# Properties predicted by machine learning for materials that may not exist (not calculations)

With ML-r2SCAN+rVV10 with HSE06 band edges, we obtain for Li(110) in contact with Ta$_3$N$_5$(110) (pseudobrookite structure) an electron barrier of 0.12 eV. With ML-r2SCAN+rVV10 with HSE06 band edges, we obtain for Pb(111) in contact with LaInO$_3$(001) (orthorhombic perovskite structure) an electron barrier of 1.46 eV. With ML-r2SCAN+rVV10 with HSE06 band edges, we obtain for Rh(001) on Ga2O3(0001) (corundum structure) an electron barrier of 1.87 eV. With ML-r2SCAN+rVV10 with HSE06 band edges, we obtain for Al3Sc(111) on Zr-ended CaZrO3(010) (orthorhombic perovskite structure) an electron barrier of 1.63 eV. With ML-r2SCAN+rVV10 with HSE06 band edges, we obtain for TiN(001) in contact with CaMoO$_4$(001) (scheelite structure) an electron barrier of 0.34 eV. Calculations on Ir(001) in contact with BaWO$_4$(001) (scheelite structure) with ML-r2SCAN+rVV10 with HSE06 band edges yield an electron barrier of 2.52 eV. With ML-r2SCAN+rVV10 with HSE06 band edges, we obtain for Ru(0001) in contact with YVO$_4$(110) (zircon structure) an electron barrier of 0.52 eV. Calculations on Cu(001) in contact with NaF(001) (rock salt structure) with ML-r2SCAN+rVV10 with HSE06 band edges yield an electron barrier of 3.98 eV. Calculations on Cd(0001) in contact with HfO$_2$(101) (tetragonal zirconia structure) with ML-r2SCAN+rVV10 with HSE06 band edges yield an electron barrier of 1.82 eV. With ML-r2SCAN+rVV10 with HSE06 band edges, we obtain for TiAl(101) in contact with BaWO$_4$(101) (scheelite structure) an electron barrier of 1.33 eV. With ML-r2SCAN+rVV10 with HSE06 band edges, we obtain for Bi(0001) in contact with MgO(110) (rock salt structure) an electron barrier of 3.68 eV. Calculations on Pd(111) on ZnWO4(010) (wolframite structure) with ML-r2SCAN+rVV10 with HSE06 band edges yield an electron barrier of 1.12 eV. With ML-r2SCAN+rVV10 with HSE06 band edges, we obtain for Nb(110) on Sc2O3(110) (bixbyite structure) an electron barrier of 1.50 eV. Calculations on Au(111) in contact with LaInO$_3$(010) (orthorhombic perovskite structure) with ML-r2SCAN+rVV10 with HSE06 band edges yield an electron barrier of 2.62 eV. Calculations on Cu(001) in contact with BaWO$_4$(001) (scheelite structure) with ML-r2SCAN+rVV10 with HSE06 band edges yield an electron barrier of 1.86 eV. Calculations on CuAu(101) in contact with SiO$_2$(110) (rutile structure) with ML-r2SCAN+rVV10 with HSE06 band edges yield an electron barrier of 3.51 eV. With ML-r2SCAN+rVV10 with HSE06 band edges, we obtain for AgMg(110) in contact with MgF$_2$(110) (rutile structure) an electron barrier of 2.11 eV. Calculations on Rh(111) in contact with Ta$_2$O$_5$(110) (B-type pentoxide structure) with ML-r2SCAN+rVV10 with HSE06 band edges yield an electron barrier of 2.14 eV. Calculations on Ta(110) on SnO(001) (litharge structure) with ML-r2SCAN+rVV10 with HSE06 band edges yield an electron barrier of -0.13 eV. Calculations on Rh(001) in contact with SiC(11$\bar{2}$0) (4H structure) with ML-r2SCAN+rVV10 with HSE06 band edges yield an electron barrier of 1.79 eV. Calculations on V(110) in contact with WO$_3$(010) (monoclinic tungsten trioxide structure) with ML-r2SCAN+rVV10 with HSE06 band edges yield an electron barrier of -0.13 eV. Calculations on Pd(001) on BaO-ended BaTiO3(001) (cubic perovskite structure) with ML-r2SCAN+rVV10 with HSE06 band edges yield an electron barrier of 1.83 eV. With ML-r2SCAN+rVV10 with HSE06 band edges, we obtain for Sb(0001) on ZnGa2O4(001) (spinel structure) an electron barrier of 1.25 eV. With ML-r2SCAN+rVV10 with HSE06 band edges, we obtain for TiAl(101) in contact with PbWO$_4$(001) (scheelite structure) an electron barrier of 1.09 eV.